Estimates for ideal, clean interfaces

## Bi₂GeO₅ (110) [Cmc2₁] on NaCl (100) [Fm3̄m]
surrogate r2SCAN+rVV10 results
ideal work of separation: 0.24 J m⁻²

## P-421m BaS3(101) on Pnma YF3(101)
surrogate r2SCAN+rVV10 results
ideal work of separation: 0.68 J m⁻²

## RbSmO₂ (0001) [R3̄m] on SbI₃ (0001) [R3̄]
surrogate r2SCAN+rVV10 results
ideal work of separation: 0.33 J m⁻²

## Tb (0001) [P6₃/mmc] on RbNdS₂ (0001) [R3̄m]
surrogate r2SCAN+rVV10 results
remark: this method failed a lab check: work of separation
ideal work of separation: 0.03 J m⁻²

## V₃B₂ (100) [P4/mbm] on TiSi₂ (001) [Cmcm]
surrogate r2SCAN+rVV10 results
ideal work of separation: 4.46 J m⁻²

## Ta₂B (001) [I4/mcm] on InGaAs₂ (100) [P4̄m2] [zincblende (110)]
surrogate r2SCAN+rVV10 results
remark: this method failed a lab check: work of separation
ideal work of separation: 2.67 J m⁻²

## Cmcm NbB(001) on P63/mcm Hf5Ge3(10-10)
surrogate r2SCAN+rVV10 results
ideal work of separation: 4.86 J m⁻²

## MoP (0001) [P6̄m2] on BaSnO₃ (100) [Pm3̄m]
surrogate r2SCAN+rVV10 results
remark: this method failed a lab check: work of separation
ideal work of separation: 3.28 J m⁻²

## InTe (110) [Fm3̄m] on GaSb (110) [F4̄3m]
surrogate r2SCAN+rVV10 results
remark: this method failed a lab check: work of separation
ideal work of separation: 0.8 J m⁻²

## RbN₃ (100) [I4/mcm] on SnS₂ (0001) [P3̄m1]
surrogate r2SCAN+rVV10 results
ideal work of separation: 0.26 J m⁻²

## Sc₂C (0001) [P3̄m1] on LaZn (100) [Pm3̄m]
surrogate r2SCAN+rVV10 results
ideal work of separation: 2.38 J m⁻²

## Pm-3m TbHg(100) on P63/mmc AlTi4N3(0001)
surrogate r2SCAN+rVV10 results
ideal work of separation: 3.41 J m⁻²

## NbTe₂ (201̄) [C2/m] on V₂O₅ (001) [P2₁/m]
surrogate r2SCAN+rVV10 results
remark: this method failed a lab check: work of separation
ideal work of separation: 0.32 J m⁻²

## ScPt (110) [Pm3̄m] on ZnSe (110) [F4̄3m]
surrogate r2SCAN+rVV10 results
remark: this method failed a lab check: work of separation
ideal work of separation: 1.4 J m⁻²

## R-3m CuCrO2(1-102) on Fm-3m CaO(100)
surrogate r2SCAN+rVV10 results
ideal work of separation: 0.85 J m⁻²

## Mo (110) in contact with BaSO₄ (100)
surrogate r2SCAN+rVV10 results
remark: this method failed a lab check: a work of adhesion's change between two substrates
ideal work of separation: 0.82 J m⁻²